Crystal & Method & Remark & ΦBn [eV] \\
\hline
ScNi2Ga on Si(110), with segregated Mg & ML-r²SCAN with HSE06 band edges & this method failed a lab check & 0.34 \\
silicon (001) covered by Fe₅Si₃, with interfacial Al & ML-r²SCAN with HSE06 band edges & this method failed a lab check & 0.55 \\
β-Ga₂O₃ (100) covered by NbIr₃ & ML-r²SCAN with HSE06 band edges & this method failed a lab check & 0.71 \\
gallium phosphide (001) covered by Cr₃Ga & ML-r²SCAN with HSE06 band edges & this method failed a lab check & 1.15 \\
aluminum nitride (0001̄) covered by zirconium digermanide & ML-r²SCAN with HSE06 band edges & this method failed a lab check & 2.67 \\
Pd3P on 6H-SiC(0001) & ML-r²SCAN with HSE06 band edges & this method failed a lab check & 1.25 \\
VGe2 on 6H-SiC(0001) & ML-r²SCAN with HSE06 band edges & this method failed a lab check & 1.14 \\
zinc oxide (0001̄) covered by TiCr₂ & ML-r²SCAN with HSE06 band edges & this method failed a lab check & 0.18 \\
gallium nitride (0001) covered by lanthanum monogermanide & ML-r²SCAN with HSE06 band edges & this method failed a lab check & 0.58 \\
aluminum nitride (0001̄) covered by Pt₂Ga₃ & ML-r²SCAN with HSE06 band edges & this method failed a lab check & 2.81 \\
gallium nitride (101̄0) covered by FeZn₁₃ & ML-r²SCAN with HSE06 band edges & this method failed a lab check & 1.22 \\
aluminum phosphide (001) covered by NbIr & ML-r²SCAN with HSE06 band edges & this method failed a lab check & 0.62 \\
PtIn2 on AlGaN2(10-10) & ML-r²SCAN with HSE06 band edges & this method failed a lab check & 2.30 \\
Ga₂AsSb (110) covered by Be₂Fe & ML-r²SCAN with HSE06 band edges & this method failed a lab check & -0.06 \\
WC on diamond(001) & ML-r²SCAN with HSE06 band edges & this method failed a lab check & 4.07 \\
gallium antimonide (110) covered by NbAu₂ & ML-r²SCAN with HSE06 band edges & this method failed a lab check & 0.38 \\
InAlP₂ (110) covered by YAu & ML-r²SCAN with HSE06 band edges & this method failed a lab check & 0.87 \\
gallium nitride (101̄0) covered by Zr₆FeAl₂ & ML-r²SCAN with HSE06 band edges & this method failed a lab check & 0.74 \\
PdCoO2 on AlGaN2(0001) & ML-r²SCAN with HSE06 band edges & this method failed a lab check & 1.45 \\
4H-SiC (0001̄) covered by ScNi & ML-r²SCAN with HSE06 band edges & this method failed a lab check & 1.35 \\
germanium (110) covered by WNi₄ & ML-r²SCAN with HSE06 band edges & this method failed a lab check & 0.58 \\
Hf2Pd on c-BN(001) & ML-r²SCAN with HSE06 band edges & this method failed a lab check & 3.00 \\
InAlP₂ (001) covered by ZrIr₃ & ML-r²SCAN with HSE06 band edges & this method failed a lab check & 0.96 \\
O-terminated diamond (001) covered by titanium carbide & ML-r²SCAN with HSE06 band edges & this method failed a lab check & 3.50 \\